crystal; space group; method; E_f [eV atom⁻¹]
ZnAl3Ga5; P-1; ML-DFT (r2SCAN); 0.11